Estimates, from a fitted model

Columns: ML-estimated mean atomic volume [Å³]; ML-estimated linear thermal expansivity [10⁻⁶/K]; ML-estimated formation enthalpy [eV/atom]; ML-estimated hardness [GPa]
Na3Sb2 30.1 33 -0.45 1.17
hexagonal InSnHgN3 (space group P63mc) 15.21 4.7 0.13 6.2
TiTa 17.75 7.1 -0.02 3.19
Ba2Y2Ge4CO16 14.49 7.0 -2.66 5.3
Rb2Fe3Te6Br3O16 18.16 16 -1.34 3.02
Cu2BiSb 20.5 18 -0.02 1.88
Sr3Tm4Se9 27.4 12 -2.20 2.39
H3OAs 11.60 28 -0.44 1.07
I3H10S2NF4 15.36 32 -0.75 0.65
Nd0.98Gd0.02SF 17.87 13 -3.29 4.26
C15.84Te0.16H4F6N2S2 12.26 29 -0.25 2.18
minrecordite CaZnC2O6 10.61 13 -2.10 4.16
BaSi2Ir2 20.1 9 -0.85 8.1
tetragonal SrP4O9 (space group P4/n) 13.60 16 -2.56 5.7
SnH3C0.8B0.2AsS3 18.01 20 -0.18 1.41
CaLa2Si2 27.9 12 -0.71 4.26
BiSBr0.76Cl0.24 26.3 22 -0.61 0.82
NaCuPLi2O5 10.61 14 -2.23 5.2
YbH4C6Br2N2 14.81 19 -0.36 2.72
PrHf2F11 14.87 10 -4.11 4.09
SrLa2Mn2Sb2As2 27.4 14 -1.11 2.91
Ce4P6H3C3O18 13.86 12 -2.46 5.6
FeMg (space group Pm-3m) 16.07 17 0.08 2.05
NH5ZnC3O2Se 11.32 23 -0.46 1.53
tetragonal LuCu4Al8 (space group I4/mmm) 15.23 15 -0.29 8.0
Y2ZnSi3O10 12.23 5.1 -3.31 9.3
monoclinic LiCr(SiS3)2 (space group C2/c) 19.37 12 -0.98 3.53
Tc2S2O13 13.75 25 -1.34 3.06
Co3S5 14.48 13 -0.53 7.5
Ba3LiIrO6 15.33 15 -2.34 5.8
K2NaBi0.9859Mn0.0141F6 17.20 26 -2.74 1.42
Ca3In 34.7 22 -0.35 1.28